According to ML-HSE06, Na₂Sr₃I₈ in #166 has a static εr of 6.0.

According to ML-r2SCAN+U, the (0001) surface of Ba₂CaMnO₄ in #152 has a specific surface energy of 0.9 J m-2.

According to an ML model of the study of adsorption in HSE06+D4 (starting from r2SCAN's structures), the (2 0 -1) surface of SbPtAs in #12 has a ΔE_ads of H (HSE06-D4) of -0.2 eV.

At the ML-r2SCAN level, the (10-14) surface of ZnHfO₃ in #161 shows a specific surface energy of 1.6 J m-2.

At the ML-DD-RSH-CAM level, O vacancy in NaTa3O8 in C2/c (remark: further charges may be stable) shows a transition level ε(0/-1) measured from the VBM of 5.5 eV.

At the ML-r2SCAN+rVV10 with HSE06 band edges level, Ga₂O₃ (0001) [R-3c] grown on CaNb₂O₆ (100) [Pbcn] shows a VBO (Ga₂O₃ − CaNb₂O₆) of 0.5 eV.

At the ML-r2SCAN+rVV10 level, the (0 0 1) surface of YThAsTe₂ in #11 shows a specific surface energy of 0.3 J m-2.

According to an ML model of a dielectric-dependent hybrid + spin-orbit coupling, the junction between SrTiO₃ and SrSnO₃ on Ba₀.₅Pb₀.₅ZrO₃(001) (remark: this method failed a lab check) has a CBO (SrSnO₃ − SrTiO₃) of -0.2 eV.

According to ML-r2SCAN+rVV10 with HSE06 band edges, a Td-MoTe₂ contact to 1L-MoSi₂N₄ (remark: this method failed a lab check) has an n-SBH of 1.0 eV.

According to ML-HSE06, lanthanum at the hafnium position in Hf₃GeO₈ in #215 (remark: further charges may be stable) has a transition level ε(0/-1) measured from the VBM of 0.7 eV.

According to ML-r2SCAN+rVV10 with HSE06 band edges, CdCl₂ (0001) [R-3m] covered by TiW (111) [Fd-3m] [bcc (111)], lattice match 2 (remark: this method failed a lab check) has an n-SBH of 0.3 eV.

According to ML-r2SCAN+U and HSE06, La₄Co₃O₉ in #62 has a static εr of 25.

According to ML-r2SCAN+rVV10, a-Si₀.₈₆Nb₀.₀₇Zr₀.₀₇Ox (remark: a learned potential made the glass) has a tensile modulus of 63 GPa.

At the ML-r2SCAN with hybrid band edges level, a film of TaO₁.₅₂N₀.₆₅ on 1L-WSe₂ (remark: a learned potential made the glass; this method failed a lab check) shows a conduction band discontinuity (barrier for electrons) of 0.0 eV.

At the ML model of a dielectric-dependent hybrid + spin-orbit coupling level, the junction between BiAl₀.₂₅Y₀.₇₅O₃ and SrZr₀.₂₅Sn₀.₇₅O₃ on La₀.₅Bi₀.₅ScO₃(001) (remark: this method failed a lab check) shows a VBO (BiAl₀.₂₅Y₀.₇₅O₃ − SrZr₀.₂₅Sn₀.₇₅O₃) of 1.6 eV.

According to ML-r2SCAN+U, a neutral Pt vacancy in MnPdPt2O6 in Cmmm (Pt-rich) has an E_f of 2.5 eV.